formula  symmetry  method  result
orthorhombic ZnGePO<sub>4</sub>  #74  ML-r2SCAN+U and HSE06  ionic permittivity 10.4
cubic Sc-Zr-Cu-Ga compound ScZrCuGa  #216  ML-r2SCAN  permittivity at 633 nm (ε2) 17.3